Approximate values: calculated results with some random noise added.

Entry for a Σ27(115) grain boundary in Cu with C in hole 1 and S for its roomy atom and its tight atom taken out: approximate r2SCAN meta-GGA mean segregation energy ΔE_seg per point defect = about -0.66 eV.
For reference, the approximate r2SCAN meta-GGA mean segregation energy ΔE_seg per point defect for a Σ3 (110) twist grain boundary in Mo with O at interstitial site 1 is about -1.77 eV.
Property: mean segregation energy ΔE_seg per point defect; system: a Σ13(510) Cu grain boundary with C at interstitial site 2; approximate r2SCAN meta-GGA value: -0.63 eV.
The mean segregation energy ΔE_seg per point defect for a Σ13(134) Rh grain boundary with F at interstitial site 2, according to approximate r2SCAN meta-GGA, is -2.4 eV.
Note on a Σ11(332) grain boundary in Mo with substitutional O at the loose site: mean segregation energy ΔE_seg per point defect with approximate r2SCAN meta-GGA is -0.81 eV.
With exchange and correlation described by approximate r2SCAN (VASP, on a learned potential's structure, cutoff ev: 450, mesh ang: 32, semicore: True), the mean segregation energy ΔE_seg per point defect for a Σ27(552) grain boundary in Mo with S at interstitial site 1 is about -2.51 eV.
The mean segregation energy ΔE_seg per point defect for a Σ = 17 (410) CSL boundary in copper whose large-volume site is occupied by a substitutional oxygen impurity, according to approximate r2SCAN (Ansatz, on a learned potential's structure, coarse mesh), is -1.1 eV.
Approximate r2SCAN (Ansatz, on a learned potential's structure, mesh ang: 32) | a (10-15) GB in Ru interstitially doped with C at positions 1 and 3 | mean segregation energy ΔE_seg per point defect | about -1.40 eV
Method: approximate r2SCAN meta-GGA; property: mean segregation energy ΔE_seg per point defect; structure: the O-doped Ru (31-40) GB (substitutional, tight site); value: about -1.54 eV.
With approximate r2SCAN (VASP, cutoff ev: 450, mesh ang: 32), the mean segregation energy ΔE_seg per point defect for Co Σ11(113) with O_i at GB site 1 is about -0.46 eV.
For a Σ3 (110) twist boundary in copper with the host atom at the open site removed, approximate r2SCAN (VASP, on a learned potential's structure, grain ang: 13.5, mesh ang: 32, relaxed ang: 10) gives the mean segregation energy ΔE_seg per point defect as about 0.11 eV.
Next is a Σ3 (110) twist grain boundary in Cu with S at interstitial site 1, where approximate r2SCAN (VASP, on a learned potential's structure, cutoff ev: 450, mesh ang: 32) puts the mean segregation energy ΔE_seg per point defect at -0.74 eV.
The short answer is that the approximate r2SCAN (Ansatz, on a learned potential's structure, coarse mesh) mean segregation energy ΔE_seg per point defect for the second configuration of the Rh Σ19(331) GB with interstitial H at site 2 and O substituted at the compressed site, in a 3-fold supercell is -0.5 eV.
Estimated mean segregation energy ΔE_seg per point defect for a Σ3(111) grain boundary in W with S for its tight atom, in a 2-fold cell (approximate r2SCAN meta-GGA): -2.60 eV.
Method: approximate r2SCAN meta-GGA; property: mean segregation energy ΔE_seg per point defect; structure: a Σ5(210) grain boundary in copper with oxygen segregated to interstitial site 1; value: about -0.8 eV.
